Surrogate-model predictions

When Fm-3m Fe3Al(111) on C2/m BaBiO3(111) is calculated with surrogate r2SCAN+rVV10 (remark: this method failed a lab check: work of separation), the work of separation is 2.96 J/m².
When NaHF2(01-12) deposited on CdP2(110) is calculated with surrogate r2SCAN+rVV10, the work of separation is 0.42 J/m².
When Im-3m Nb(110) on P6422 TaSi2(10-10) is calculated with surrogate r2SCAN+rVV10, the work of separation is 4.74 J/m².
When KAuO2(010) deposited on XeF2(101) is calculated with surrogate r2SCAN+rVV10, the work of separation is 0.21 J/m².
When Im-3m V(110) on C2/m TaTe2(20-1) is calculated with surrogate r2SCAN+rVV10, the work of separation is 1.97 J/m².
When TaRu(110) deposited on Ta3AlC2(0001) is calculated with surrogate r2SCAN+rVV10, the work of separation is 5.4 J/m².
When Fm-3m Pd(111) on P-62m CaAgP(10-10) is calculated with surrogate r2SCAN+rVV10 (remark: this method failed a lab check: work of separation), the work of separation is 2.94 J/m².
When FeAl6(100) deposited on Pt6Si5(001) is calculated with surrogate r2SCAN+rVV10, the work of separation is 3.02 J/m².
When Sm(0001) deposited on ZrN(100) is calculated with surrogate r2SCAN+rVV10, the work of separation is 2.26 J/m².
When NbIr(101) deposited on BaAg5(11-21) is calculated with surrogate r2SCAN+rVV10, the work of separation is 2.33 J/m².
When ZrTe5(010) deposited on AgCd2GaS4(010) is calculated with surrogate r2SCAN+rVV10 (remark: this method failed a lab check: work of separation), the work of separation is 0.29 J/m².
When Pb(111) deposited on CaAg(111) is calculated with surrogate r2SCAN+rVV10, the work of separation is 1.26 J/m².